Estimated by a model fitted to DFT

Formula & Space group & System & Method & Remark & Result \\
\hline
AlN & - & complex of an Y-on-Al substitution and a Ga-on-N substitution & ML-predicted HSE06 & shallow levels aren't counted & (−1/−2) level relative to the valence band maximum 4.51 eV \\
GaN & - & complex of a Si-on-N substitution and an O-on-N substitution & ML-HSE06 & shallow levels aren't counted & (+2/+1) level relative to the valence band maximum 0.78 eV \\
Si & - & complex of interstitial vanadium and Pd at a substitutional site & estimated HSE06 & shallow levels aren't counted & (+1/0) level relative to the valence band maximum 0.64 eV \\
GaInO4Zn & P2/m, no. 10 & complex of a Mg-on-Ga substitution and a Ge-on-In substitution, an ordered alloy & ML-estimated HSE06 & shallow levels aren't counted & (+1/0) level relative to the valence band maximum 0.17 eV \\
hexagonal La2O3 & P-3m1 & vacancy of O next to interstitial K & ML-estimated HSE06 & shallow levels aren't counted & (+3/+2) level relative to the valence band maximum 3.6 eV \\
m-HfO2 & - & complex of interstitial N and a Mn-on-Hf substitution & ML-predicted HSE06 & shallow levels aren't counted & (−3/−5) level relative to the valence band maximum 4.23 eV \\
2H-MoS2 & - & complex of a Ga-on-Mo substitution and a Cu-on-Mo substitution & ML-HSE06 & shallow levels aren't counted & (−1/−2) level relative to the valence band maximum 0.55 eV \\
h-BN & P63/mmc & Y on B's site next to interstitial O & ML-estimated HSE06 & shallow levels aren't counted & (+1/0) level relative to the valence band maximum 1.14 eV \\
monoclinic Ga2O3 & - & complex of interstitial Li and a Te-on-O substitution & ML-predicted HSE06 & shallow levels aren't counted & (+3/+1) level relative to the valence band maximum 1.33 eV \\
beta-N4Si3 & - & complex of a Re-on-Si substitution and an As-on-N substitution & surrogate HSE06 & shallow levels aren't counted & (0/−1) level relative to the valence band maximum 3.96 eV \\
AsGa & - & complex of a W-on-Ga substitution and a Si-on-As substitution & ML-estimated HSE06 & shallow levels aren't counted & (+1/0) level relative to the valence band maximum 0.75 eV \\
sapphire (Al2O3) & - & complex of interstitial C and a C-on-Al substitution & ML-estimated HSE06 & shallow levels aren't counted & (−3/−5) level relative to the valence band maximum 7.42 eV \\